Estimated by a model fitted to DFT

Be on Al's site next to P on Al's site in wurtzite AlN (P63mc) was studied in estimated HSE06, where its E_B (neutral) equals 3.32 eV.
Within ML-estimated HSE06, Ga substituting for Zn next to a Zn_i interstitial in wurtzite ZnO (P63mc) is found to have a charge-neutral pair binding energy of -0.55 eV.
Hf occupying one Ga site in the first coordination shell of an extra F atom between lattice sites in wurtzite GaN (P63mc) was studied in surrogate HSE06, where its neutral complex dissociation energy equals 3.55 eV.
Within ML-HSE06, a nearest-neighbor pair of Re replacing a Hf atom and Li in place of one Zr atom in HfZrO4 (Pc) (an ordered alloy) is found to have a defect-pair binding energy for Li_Zr(-3) + Re_Hf(0) → Li_Zr–Re_Hf(-3) of 0.2 eV.
La substituting for Zr next to a K atom at an interstitial site in monoclinic ZrO2 (P21/c) was studied in ML-estimated HSE06, where its binding energy at E_F = the host's own trapped hole's level equals 0.08 eV.
A complex of the N_i defect and one Zn atom in place of a host Al atom at nearest-neighbour separation in α-Al2O3 was studied in estimated HSE06, where its binding energy (positive if they attract) (Fermi level at the valence band's top) equals 0.4 eV.
Aluminum in place of one hafnium atom next to a nickel atom at an interstitial site in polar orthorhombic HfO2 (Pca21) was studied in ML-estimated HSE06, where its equilibrium binding energy at the host's own trapped hole's level equals 1.21 eV.
Within ML-HSE06, In occupying one Ga site paired with S substituting for P at nearest-neighbour distance in zinc-blende GaP is found to have a binding energy for E_F pinned at the valence band's top of 0.1 eV.